Estimates from a network trained on simulations for materials that may not exist.

1. hexagonal CaNi4Al6 (P-6m2): ML-r²SCAN elastic modulus c11 195 GPa
2. orthorhombic Ta2Nb4InSn (Pmmm): ML-r²SCAN elastic modulus c11 239 GPa